ML-r2SCAN gives Li₂S₃SeTl₂ (C2, monoclinic) a CBM effective mass of 0.266 m₀.

ML-r²SCAN+rVV10 with HSE06 band edges gives Fe(110) on Hf-ended SrHfO3(101) (orthorhombic perovskite structure) a Schottky barrier to the conduction band of 2.41 eV.

ML-HSE06 predicts that O₃PbSn (10-10) (P6₃mc, hexagonal) (from the bulk band edges) has a VBM depth below vacuum of 6.17 eV.

ML-HSE06 gives La2Ni2O5 (C2/c) an enthalpy of formation of -2.44 eV/atom.

ML-r²SCAN+rVV10 gives cuprite Cu₂O (110) with a cubic Ge (111) overlayer (remark: this method failed a lab check) an ideal work of separation of 1.67 J/m2.

ML-r2SCAN gives Na2CrO4 (Pnma) an ion-clamped dielectric constant (r²SCAN) of 2.79.

ML-r²SCAN+rVV10 gives Br₆Er₃Tb (P2/m, monoclinic) a CBM effective mass of 1.33 m₀.

ML-RPBE gives Cl₁₈Cs₂Nb₆Pb (01-12) (R-3, rhombohedral) a RPBE adsorption energy of O of 0.65 eV.

ML-r2SCAN predicts that a neutral Te vacancy in CuAsTe (P-3m1) (Te-rich) has a formation energy of 1.22 eV.

ML-HSE06 predicts that a vacant arsenic site (Va_As) in Al₄As₁₂Ca₃Ge₄Hg (P31m, trigonal) (remark: further charges may be stable) has a charge-state transition level (1+/0) referenced to the VBM of 0.33 eV.

ML-r2SCAN gives AlCu₆Li₂PdSn₂ (P6₃/mmc, hexagonal) a bare plasma frequency ωpl of 5.55 eV.

ML-r²SCAN+rVV10 gives a-Pb₁₉.₄Te₁₇La₄O₅₉.₅ (remark: a learned potential made the glass) a Young's modulus (Y) of 31.7 GPa.

ML-r2SCAN gives a dilute Si solute in Zr (P63/mmc) a solution energy referenced to the solute's elemental chemical potential of -0.98 eV.

ML-r2SCAN gives AlCu₆Zn (P4/mmm, tetragonal) an enthalpy of formation of -0.13 eV/atom.

ML-r2SCAN predicts that Al₃N₅NiSi (R3m, rhombohedral) has an incompressibility of 217 GPa.

ML-r2SCAN gives a NbSi₂/ZnS (110) stack an interfacial energy γ of 1.44 J/m2.

ML-r²SCAN+rVV10 gives HISeTh (R3m, rhombohedral) an enthalpy of formation of -1.46 eV/atom.

ML-r2SCAN gives amorphous Fe45Co27Zr17Hf11 (remark: a learned potential made the glass) a material density of 8.79 g/cm^3.

ML-r²SCAN+rVV10 with HSE06 band edges gives ML MoS₂/Ti₂CCl₂ (remark: this method failed a lab check) a Schottky barrier to the conduction band of 0.56 eV.

ML-r²SCAN+rVV10 predicts that Al₂Cl₂OSe (Cm, monoclinic) has an enthalpy of formation of -2.01 eV/atom.

ML-r2SCAN gives SrIr2Ga3 (Cmcm) a bare plasma frequency ωpl of 3.52 eV.

ML-r²SCAN with HSE06 band edges gives a vacant oxygen site (Va_O) in La₂Mo₃O₁₂ (Pbcn, orthorhombic) (remark: further charges may be stable) a charge-state transition level (1+/0) referenced to the VBM of 4.03 eV.

an ML model of an optimally tuned hybrid with spin-orbit coupling gives BCa₃N₃ (P6₃/m, hexagonal) a predicted energy gap of 2.59 eV.

ML-r2SCAN gives amorphous Si52Ta33Al10Ti5 oxide (remark: a learned potential made the glass) a formation energy of -2.95 eV/atom.

an ML model of a dielectric-dependent hybrid with spin–orbit coupling predicts that the junction between CaHfO₃ and BaSnO₃, (001) orientation, at the in-plane lattice constant of KTaO₃ (remark: this method failed a lab check) has a band offset VBM(CaHfO₃) − VBM(BaSnO₃) of 0.25 eV.

ML-r²SCAN+rVV10 with HSE06 band edges gives In(101) on SrF2(110) (fluorite structure) a Schottky barrier to the conduction band of 3.34 eV.

ML-r²SCAN+rVV10 predicts that CaCu₂Se₂ (P-6m2, hexagonal) has a shear modulus of 31.3 GPa.

ML-r2SCAN gives the (01-15) surface of Ba4Zn3 (R-3m) a surface energy σ of 0.42 J/m2.

ML-r²SCAN on a learned potential's paths gives Fe migration by the vacancy mechanism in Sc3FeAlS7 (P63) (charge: 2, path: the easiest) a migration energy of 0.74 eV.

ML-r2SCAN gives HfN₅Y₅ (C2/m, monoclinic) a bare plasma frequency ωpl of 3.53 eV.

ML-r2SCAN gives PdRuY₂ (P4/mmm, tetragonal) a shear modulus of 43.6 GPa.

an ML model of a dielectric-dependent hybrid with spin–orbit coupling predicts that LaAl0.25In0.75O3/La0.5Y0.5Sc0.75In0.25O3 on KNb0.75Sb0.25O3(001) (remark: this method failed a lab check) has a band offset CBM(La₀.₅Y₀.₅Sc₀.₇₅In₀.₂₅O₃) − CBM(LaAl₀.₂₅In₀.₇₅O₃) of 0.92 eV.